Machine-learning estimates, not calculations

Formula & Functional & Remark & Interfacial work of separation [J/m²] \\
\hline
hexagonal YGa$_2$(10-11) with a tetragonal CoPt(100) overlayer & surrogate r²SCAN+rVV10 & - & 3.52 \\
hexagonal Hf$_5$Si$_3$(10-10) with an AlB2-type YSi$_2$(10-11) overlayer & surrogate r²SCAN+rVV10 & - & 3.05 \\
perovskite CaSnO$_3$(100) with a NiAs-type RhTe(10-10) overlayer & surrogate r²SCAN+rVV10 & this method failed a lab check: work of separation & 0.56 \\
rhombohedral CuFeO$_2$(01-12) with a cubic BaSnO$_3$(100) overlayer & surrogate r²SCAN+rVV10 & - & 2.07 \\